Rough figures, taken from calculations and perturbed at random

[approximate HSE06] ferroelectric orthorhombic HfO2, Mg on Hf's site next to a vacancy of O (remark: the host may rearrange around Mg_Hf(0)): binding energy with pair and constituents neutral = 6.52 eV